* AgAl3As2Se2 in #115, Al-site Te, in the growth that favours it most: ML-r2SCAN with HSE06 band edges (remark: further charges may be stable) energy of defect formation with the Fermi level at the gap centre 2.3 eV
* Hg3MgTe4 in #215, Mg-site Al, in the growth that favours it most: ML-r2SCAN+rVV10 with HSE06 band edges (remark: further charges may be stable) energy of defect formation with the Fermi level at the gap centre -0.2 eV
* P4Sr3 in #43, P-site Re, in the growth that favours it most: ML-r2SCAN+rVV10 with HSE06 band edges (remark: further charges may be stable) energy of defect formation with the Fermi level at the gap centre 3.8 eV
* CuILaSe3 in #19, I on the Cu site, in the growth that favours it most: ML-r2SCAN with HSE06 band edges (remark: further charges may be stable) energy of defect formation with the Fermi level at the gap centre 1.9 eV
* Cu2MgSiTe3S in Cm, Te vacancy, in the growth that favours it most: ML-r2SCAN with HSE06 band edges (remark: further charges may be stable) energy of defect formation with the Fermi level at the gap centre 2.4 eV
* Mg2Cd3S5 in I-4m2, Li on Mg's site, in the growth that favours it most: ML-r2SCAN+rVV10 with HSE06 band edges (remark: further charges may be stable) energy of defect formation with the Fermi level at the gap centre 0.3 eV
* Ba5O9Sn2 in #7, Sn-site In, in the growth that favours it most: ML-r2SCAN with HSE06 band edges (remark: further charges may be stable) energy of defect formation with the Fermi level at the gap centre -0.3 eV
* AgIn2PS2 in #119, Ag on the P site, in the growth that favours it most: ML-r2SCAN+rVV10 with HSE06 band edges (remark: further charges may be stable) energy of defect formation with the Fermi level at the gap centre 2.1 eV
* Br6Mg2Sn in #162, interstitial H: an ML model of the study of a defect (r2SCAN+rVV10, against HSE06's band edges) (remark: further charges may be stable) defect formation energy at mid-gap under the most favorable growth conditions 1.8 eV
* Al4N5Y in #4, N-site C: an ML model of the study of a defect (r2SCAN, against HSE06's band edges) (remark: further charges may be stable) defect formation energy at mid-gap under the most favorable growth conditions 1.1 eV
* InP3Si in #62, P-site Al, in the growth that favours it most: ML-r2SCAN with HSE06 band edges (remark: further charges may be stable) energy of defect formation with the Fermi level at the gap centre 2.1 eV